Estimates for ideal, clean interfaces

With ML-predicted r²SCAN+rVV10, we obtain for bcc Li(110) with a L10 MnPt(001) overlayer a work of separation of 2.83 J/m².
With ML-predicted r²SCAN+rVV10, we obtain for P-3m1 Ta2C(10-10) on I4/mmm In(001) a work of separation of 3.03 J/m².
With ML-predicted r²SCAN+rVV10, we obtain for rhombohedral RbTmS2(0001) with a cubic TiIr3(110) overlayer (remark: this method failed a lab check: work of separation) a work of separation of 0.47 J/m².
Calculations on tetragonal CaHCl(001) with a hexagonal MnAs(10-10) overlayer with ML-predicted r²SCAN+rVV10 (remark: this method failed a lab check: work of separation) yield a work of separation of 0.29 J/m².
With ML-predicted r²SCAN+rVV10, we obtain for orthorhombic RuP2(101) with a tetragonal TiAl3(001) overlayer (remark: this method failed a lab check: work of separation) a work of separation of 3.75 J/m².
Calculations on wurtzite-stannite Cu2MgSiSe4(010) with a hexagonal YCu5(10-10) overlayer with ML-predicted r²SCAN+rVV10 (remark: this method failed a lab check: work of separation) yield a work of separation of 1.34 J/m².
Calculations on I41/amd WB(001) on P42/mnm TiO2(100) with ML-predicted r²SCAN+rVV10 (remark: this method failed a lab check: work of separation) yield a work of separation of 1.13 J/m².
Calculations on fluorite-type NiSi2(111) with a hexagonal Hf5Ge3(10-10) overlayer with ML-predicted r²SCAN+rVV10 yield a work of separation of 3.46 J/m².
Calculations on Pm-3m MgAg(100) on I4/mmm In(101) with ML-predicted r²SCAN+rVV10 yield a work of separation of 1.55 J/m².
Calculations on R-3m NaErS2(10-14) on Fm-3m BaO(100) with ML-predicted r²SCAN+rVV10 yield a work of separation of 1.03 J/m².
With ML-predicted r²SCAN+rVV10, we obtain for the interface between TiN(001) and Mn5Si3-type Ti5Si3(10−10) (remark: this method has passed no lab check, and failed one on pairs that react) a work of separation of 1.9 J/m².
Calculations on tetragonal BaTe2(112) with a trigonal ZrTe2(0001) overlayer with ML-predicted r²SCAN+rVV10 (remark: this method failed a lab check: work of separation) yield a work of separation of 0.37 J/m².
Calculations on R-3m KErTe2(10-14) on Fm-3m Li3Sb(110) with ML-predicted r²SCAN+rVV10 yield a work of separation of 0.73 J/m².
With ML-predicted r²SCAN+rVV10, we obtain for rhombohedral TlBiTe2(10-14) with a hexagonal BaNiO3(11-20) overlayer a work of separation of 0.8 J/m².
With ML-predicted r²SCAN+rVV10, we obtain for hexagonal Mg(0001) with an orthorhombic Hf3AlN(001) overlayer a work of separation of 2.3 J/m².
Calculations on P4/mmm FePd(001) on Pnnm InS(010) with ML-predicted r²SCAN+rVV10 (remark: this method failed a lab check: work of separation) yield a work of separation of 2.53 J/m².
Calculations on orthorhombic CoAsS(010) with an orthorhombic CaTiO3(010) overlayer with ML-predicted r²SCAN+rVV10 yield a work of separation of 0.82 J/m².
Calculations on Pnma NiSi(011) on Fm-3m CaS(100) with ML-predicted r²SCAN+rVV10 (remark: this method failed a lab check: work of separation) yield a work of separation of 0.91 J/m².
With ML-predicted r²SCAN+rVV10, we obtain for tetragonal CuGaTe2(110) with a tetragonal Cu2ZnSiTe4(110) overlayer a work of separation of 0.66 J/m².
With ML-predicted r²SCAN+rVV10, we obtain for the interface between Ni(001) and paratellurite-type TeO2(101) (remark: this method failed a lab check: a work of adhesion's change between two substrates) a work of separation of 1.55 J/m².
Calculations on hexagonal Tb(10-11) with an α-Pt2Si(101) overlayer with ML-predicted r²SCAN+rVV10 yield a work of separation of 3.72 J/m².
Calculations on rhombohedral LiPb(10-11) with an orthorhombic Mo2C(111) overlayer with ML-predicted r²SCAN+rVV10 yield a work of separation of 2.44 J/m².
With ML-predicted r²SCAN+rVV10, we obtain for tetragonal ZrH2(101) with a NaCl-type NdSb(100) overlayer a work of separation of 1.23 J/m².
With ML-predicted r²SCAN+rVV10, we obtain for cubic NbC(100) with a cubic NdSe(100) overlayer a work of separation of 1.34 J/m².